Estimates for ideal, clean interfaces

Within surrogate r2SCAN+rVV10, cubic GaAs (111)B deposited on A-type Nd2O3 (0001) is found to have a work of separation per unit area of 0.91 J m⁻². Within surrogate r2SCAN+rVV10, cubic AuZn (111) deposited on tetragonal ZnGeP2 (110) (remark: this method failed a lab check: work of separation) is found to have a work of separation per unit area of 1.58 J m⁻².